A fitted model's guesses for known or invented materials (not first-principles results)

When sodium(110) on top of δ-MoN-type molybdenum mononitride (10−11) is calculated with ML-r²SCAN+rVV10 (remark: this method failed a lab check), the work of separation is 1.36 J/m².
When cadmium(0001) on top of fluorite-type calcium fluoride (111) is calculated with ML-r²SCAN+rVV10 (remark: this method failed a lab check), the work of separation is 0.32 J/m².
We ran ML-r²SCAN+rVV10 on nickel monoaluminide (110) on top of B-type pentoxide-type niobium pentoxide (100) (remark: this method failed a lab check) and found that its work of separation is 1.00 J/m².
When CoAl(110) on MoSi2(110) (molybdenum disilicide structure) is calculated with ML-r²SCAN+rVV10 (remark: this method failed a lab check), the work of separation is 3.92 J/m².
We ran ML-r²SCAN+rVV10 on Cu(111) on LiYF4(112) (scheelite structure) (remark: this method failed a lab check) and found that its work of separation is 0.44 J/m².
When cadmium(0001) on top of rock salt-type potassium chloride (001) is calculated with ML-r²SCAN+rVV10 (remark: this method failed a lab check), the work of separation is 0.27 J/m².
When iridium(001) on top of tugarinovite-type tungsten dioxide (111) is calculated with ML-r²SCAN+rVV10 (remark: this method failed a lab check), the work of separation is 2.69 J/m².
We ran ML-r²SCAN+rVV10 on rhenium(0001) on top of β-NaFeO2-type lithium gallate (010) (remark: this method failed a lab check) and found that its work of separation is 1.71 J/m².
When Sr(111) on RuO2(101) (rutile structure) is calculated with ML-r²SCAN+rVV10 (remark: this method failed a lab check), the work of separation is 3.23 J/m².
We ran ML-r²SCAN+rVV10 on In(101) on Ta-ended Ta2N(10−11) (ε-Fe2N structure) (remark: this method failed a lab check) and found that its work of separation is 3.10 J/m².
When tungsten(110) on top of rock salt-type potassium chloride (001) is calculated with ML-r²SCAN+rVV10 (remark: this method failed a lab check), the work of separation is 0.41 J/m².
When CuZn(110) on top of B-terminated aluminium diboride-type niobium diboride (0001) is calculated with ML-r²SCAN+rVV10 (remark: this method failed a lab check), the work of separation is 3.02 J/m².
When Ag(001) on BeAl2O4(101) (olivine structure) is calculated with ML-r²SCAN+rVV10 (remark: this method failed a lab check), the work of separation is 0.87 J/m².
We ran ML-r²SCAN+rVV10 on nickel(111) on top of orthorhombic perovskite-type lanthanum indate (010) (remark: this method failed a lab check) and found that its work of separation is 2.31 J/m².
We ran ML-r²SCAN+rVV10 on magnesium(0001) on top of rock salt-type calcium oxide (110) (remark: this method failed a lab check) and found that its work of separation is 1.27 J/m².
We ran ML-r²SCAN+rVV10 on cobalt(0001) on top of rhombohedral MoB2-type molybdenum diboride (10−14) (remark: this method failed a lab check) and found that its work of separation is 3.89 J/m².